Re(0001)/BaSO<sub>4</sub>(001) interface
functional: ML-r2SCAN+rVV10 with HSE06 band edges
Φ<sub>Bn</sub>: 3.84 eV

CsCeF<sub>5</sub> (cesium cerium fluoride) [No. 14], native cerium interstitial (Ce<sub>i</sub>)
functional: ML-r2SCAN with HSE06 band edges
remark: further charges may be stable
(+/0) CTL above the VBM: 4.73 eV

Sr<sub>2</sub>Ca<sub>3</sub>Ta<sub>12</sub>Co<sub>9</sub>Rh<sub>3</sub> [No. 19]
functional: ML-r²SCAN
incompressibility: 113 GPa

La<sub>2</sub>NaPd<sub>3</sub>Si<sub>4</sub> (lanthanum sodium palladium silicide) [No. 115]
functional: ML-r²SCAN
estimated E<sub>gap</sub>: 0.00 eV

AgNbO<sub>3</sub>–Bi<sub>0.5</sub>Y<sub>0.5</sub>GaO<sub>3</sub> heterointerface, strained to Ba<sub>0.5</sub>Pb<sub>0.5</sub>Zr<sub>0.5</sub>Ge<sub>0.5</sub>O<sub>3</sub> (001)
functional: an ML model of a dielectric-dependent hybrid + spin-orbit coupling
remark: this method failed a lab check
valence band offset E<sub>v</sub>(AgNbO<sub>3</sub>) − E<sub>v</sub>(Y<sub>0.5</sub>Bi<sub>0.5</sub>GaO<sub>3</sub>): 0.00 eV

Ba<sub>2</sub>PN<sub>3</sub> [No. 2], hydrogen interstitial defect (H<sub>i</sub>), defect formation energy minimized over growth conditions
functional: ML-r2SCAN with HSE06 band edges
remark: further charges may be stable
formation energy (E<sub>F</sub> = E<sub>g</sub>/2): 0.84 eV

Y-Mg-Ag-Ir compound YMg<sub>8</sub>Ag<sub>5</sub>Ir [No. 121]
functional: ML-r²SCAN
modulus of rigidity (G): 26.9 GPa

Sc-Co-Ni-Ga compound Sc<sub>4</sub>Co<sub>2</sub>NiGa [No. 166]
functional: ML-r²SCAN
estimated E<sub>gap</sub>: 0.00 eV

single-layer SnO/TaN(110)
functional: ML-r2SCAN+rVV10
unrelaxed work of adhesion: 1.92 J m-2

Zr2TaCo3Pt2Au4 [I4/mmm], (112) surface
functional: ML-r²SCAN
work function φ: 4.42 eV

ScGeSbO<sub>6</sub> (100) [No. 102]
functional: an ML model of the study of adsorption in HSE06 (starting from r2SCAN's structures)
ΔE_F* (HSE06): 1.23 eV

P4/mmm MnPt(001) on P21/c La2SiO5(010), fit 2
functional: ML-r2SCAN+rVV10 with HSE06 band edges
remark: this method failed a lab check
Φ<sub>Bn</sub>: 2.34 eV

Os3Ru on amorphous HfO2
functional: ML-r²SCAN
remark: a learned potential made the glass
unrelaxed W<sub>sep</sub>: 2.19 J m-2

KMg<sub>4</sub>As<sub>3</sub> (potassium magnesium arsenide) [No. 166]
functional: ML-r2SCAN+rVV10
ΔH<sub>f</sub>: -0.78 eV per atom

Sr<sub>0.5</sub>Ba<sub>0.5</sub>TiO<sub>3</sub>–AgTaO<sub>3</sub> heterointerface, strained to SrGeO<sub>3</sub> (001)
functional: an ML model of a dielectric-dependent hybrid + spin-orbit coupling
remark: this method failed a lab check
conduction band offset E<sub>c</sub>(AgTaO<sub>3</sub>) − E<sub>c</sub>(Ba<sub>0.5</sub>Sr<sub>0.5</sub>TiO<sub>3</sub>): 0.19 eV

a-Be<sub>0.7</sub>Mg<sub>0.3</sub>O/4H-SiC insulator-semiconductor interface
functional: ML-r2SCAN with hybrid band edges
remark: a learned potential made the glass; this method failed a lab check
conduction band offset (Be<sub>0.7</sub>Mg<sub>0.3</sub>O<sub>1</sub> minus 4H-SiC): 1.32 eV

MgCdGe2As4 [I-4], Sm on Cd's site
functional: ML-r2SCAN+rVV10 with HSE06 band edges
remark: further charges may be stable; 4f levels left out
(+/0) CTL above the VBM: 1.06 eV

glassy ZnO–HfO<sub>2</sub>–SnO<sub>2</sub> (61 mol% ZnO, 20 mol% HfO<sub>2</sub>, 19 mol% SnO<sub>2</sub>)
functional: ML-r2SCAN+rVV10
remark: a learned potential made the glass
mass density: 6.83 g/cm3

SrSnO3/PbHf0.75Ti0.25O3 on Ba0.5Pb0.5Zr0.5Ge0.5O3(001)
functional: an ML model of a dielectric-dependent hybrid + spin-orbit coupling
remark: this method failed a lab check
conduction band offset E<sub>c</sub>(PbHf<sub>0.75</sub>Ti<sub>0.25</sub>O<sub>3</sub>) − E<sub>c</sub>(SrSnO<sub>3</sub>): 0.41 eV

InGa<sub>2</sub>Te<sub>3</sub> (indium gallium telluride) [No. 12]
functional: ML-HSE
estimated E<sub>gap</sub>: 1.60 eV

Cd<sub>4</sub>TeO<sub>3</sub> [No. 215], interstitial cadmium (Cd<sub>i</sub>) diffusion, ion charge: 2, path: the easiest
functional: ML-r2SCAN+rVV10 on a learned potential's paths
activation barrier for hopping: 0.27 eV

MgCu<sub>2</sub> on a BAs(001) substrate
functional: ML-r²SCAN
interface energy E<sub>int</sub>: 0.58 J m-2

CdInSbS [No. 31]
functional: ML-r2SCAN+rVV10
estimated E<sub>gap</sub>: 0.33 eV

glassy La<sub>22</sub>Ga<sub>18</sub>Ge<sub>26</sub>Sb<sub>34</sub> (at.%)
functional: ML-r²SCAN
remark: a learned potential made the glass
zero-frequency dielectric constant: 26.0